LaPS4 (2L) | ML-r²SCAN+rVV10 (remark: this method failed a lab check) | work of separation 0.24 J/m²
bilayer ThSe2 | ML-r²SCAN+rVV10 (remark: this method failed a lab check) | work of separation 0.31 J/m²
NaNbCl6 (2L) | ML-r²SCAN+rVV10 (remark: this method failed a lab check) | work of separation 0.22 J/m²
NiTeO3 (2L) | ML-r²SCAN+rVV10 (remark: this method failed a lab check) | work of separation 0.45 J/m²
Ni(OH)2 (2L) | ML-r²SCAN+rVV10 (remark: this method failed a lab check) | work of separation 0.64 J/m²
Th2AgS4 (2L) | ML-r²SCAN+rVV10 (remark: this method failed a lab check) | work of separation 0.34 J/m²
bilayer MnBr2 | ML-r²SCAN+rVV10 (remark: this method failed a lab check) | work of separation 0.20 J/m²
bilayer Ta3GeTe6 | ML-r²SCAN+rVV10 (remark: this method failed a lab check) | work of separation 0.36 J/m²